Values estimated by a neural network.

Calculations on a Hf5Si3/Si(001) stack with ML-r2SCAN yield an interfacial energy γ of 1.0 J/m^2.